Approximate values from a learned model for possibly hypothetical materials:

When P42/mnm GeO2(100) on Cmc21 Mg2PN3(100) is calculated with ML-r²SCAN+rVV10 with HSE06 band edges, the valence offset (film less substrate) is -3.03 eV. We ran ML-r2SCAN on Cs2Nb4O11 [P21/m] and found that its predicted band gap is 3.40 eV. When GaSe monolayer in contact with VTe2 is calculated with ML-r²SCAN+rVV10 with HSE06 band edges (remark: this method failed a lab check), the electron barrier is 1.42 eV. We ran ML-r²SCAN+rVV10 on orthorhombic BiMgCa2Sb [Cmc21, #36] and found that its hole mass is 0.33 m_e. When amorphous TiSiLaON (16.2 at.% Ti, 13.3 at.% Si, 7.4 at.% La, 49.2 at.% O and 13.9 at.% N) is calculated with ML-r2SCAN (remark: a learned potential made the glass), the formation energy is -2.70 eV/atom. When a PtTe2/Ge(111) Schottky contact is calculated with ML-r²SCAN with HSE06 band edges (remark: this method failed a lab check), the electron barrier is 0.58 eV. We ran ML-r²SCAN+rVV10 on a (102)-oriented tetragonal Ga4In4Be5Se17 surface [I-4, #82] and found that its ionization potential is 5.95 eV. We ran ML-r²SCAN with HSE06 band edges on a Mo5Si3/AlN(0001) Schottky contact (remark: this method failed a lab check) and found that its electron barrier is 2.44 eV. We ran ML-r2SCAN on a Nb3Au2/H-terminated diamond(100) Schottky contact and found that its interface energy is 1.84 J/m². When rhombohedral Lu2CaK7B15O30 [R32, #155] is calculated with ML-r2SCAN, the bulk modulus is 46.6 GPa. We ran ML-r²SCAN+rVV10 on amorphous Zr82Ta18 oxide (remark: a learned potential made the glass) and found that its formation energy is -3.54 eV/atom. When an In0.625Ga0.375As/In0.125Al0.3125Ga0.5625As heterostructure on InP(001) is calculated with ML-HSE06+SOC (remark: this method failed a lab check), the hole barrier from the first layer into the second is 0.06 eV. When tetragonal PdHf3 [P4/mmm, #123] is calculated with ML-r2SCAN, the plasma frequency is 4.16 eV. We ran ML-HSE06 with spin-orbit coupling where it matters, over all directions on monoclinic Mg3Sr2S5 [C2/m, #12] (carriers: electrons) and found that its electron effective mass is 0.50 m_e. We ran ML-r²SCAN+rVV10 with HSE06 band edges on KMgF3(110) on RbHoSe2(10-14) (remark: 4f levels left out) and found that its valence offset (film less substrate) is -5.95 eV. When zinc blende-type BAs(110) covered by Rh(111) is calculated with ML-r²SCAN+rVV10 (remark: this method failed a lab check), the work of separation is 3.03 J/m². When tetragonal MoScN [P4/nmm, #129] is calculated with ML-LDA, the shear modulus is 136 GPa. We ran ML-r2SCAN on triclinic CsAsV2O8 [P1, #1] and found that its hole mass is 11.2 m_e. When tetragonal Pd2GdSi2 [I4/mmm, #139] is calculated with ML-r2SCAN, the formation energy is -0.95 eV/atom. We ran ML-r²SCAN+rVV10 on rhombohedral InSe(0001) deposited on MgCl2(0001) (remark: this method failed a lab check) and found that its work of separation is 0.17 J/m². We ran ML-r²SCAN+rVV10 on orthorhombic OWTe4 [Pmn21, #31] and found that its formation energy is -0.44 eV/atom. When monoclinic Ni2CuSeO6 [P21/c, #14] is calculated with ML-r²SCAN+rVV10, the electron effective mass is 5.8 m_e. We ran ML-r2SCAN on a (350)-oriented orthorhombic SnHf2La surface [Cmcm, #63] and found that its work function is 3.54 eV. We ran ML-r2SCAN on cubic SrO2 [Pa-3, #205] and found that its hole mass is 3.5 m_e.